formula  symmetry  case  theory  remark  formation energy with Fermi level at valence band top (charge -1) [eV]
LuTaO₄  P2/c  point defect Hᵢ, at the chemical potential limit most favorable to the defect  ML-r2SCAN with HSE06 band edges  further charges may be stable  6.2
BaS₂  C2/c  point defect F_S, at the chemical potential limit most favorable to the defect  ML-r2SCAN+rVV10 with HSE06 band edges  further charges may be stable  2.9
Ca₃CdGe₄As₈  P2₁/c  point defect Tm_Cd, at the chemical potential limit most favorable to the defect  ML-r2SCAN with HSE06 band edges  further charges may be stable  2.7
In3AsP2  Cc  Se on P's site, in the growth that favours it most  ML-r2SCAN+rVV10 with HSE06 band edges  further charges may be stable  2.6
K2Ca6Si4O15  P2/c  B on Si's site, in the growth that favours it most  ML-r2SCAN with HSE06 band edges  further charges may be stable  3.1
ordered Cd₀.₀₆₂₅Zn₁.₉₃₇₅OSe  C2  point defect Cd_O, at the chemical potential limit most favorable to the defect  ML-r2SCAN with HSE06 band edges  further charges may be stable  4.5
h-YInO₃  -  point defect S_In, at the chemical potential limit most favorable to the defect  ML-r2SCAN with HSE06 band edges  further charges may be stable  5.4
BS₂  P2₁/c  point defect In_S, at the chemical potential limit most favorable to the defect  ML-r2SCAN+rVV10 with HSE06 band edges  further charges may be stable  5.0